Values estimated by a neural network (not calculations).

ML-PBEsol+U run on Mn₄RhO₆ (space group Cm, #8) finished: electronic permittivity = 8.4
ML-r²SCAN+rVV10 run on RaAl2Se4 (space group Cccm) finished: electron effective mass = 0.44 electron masses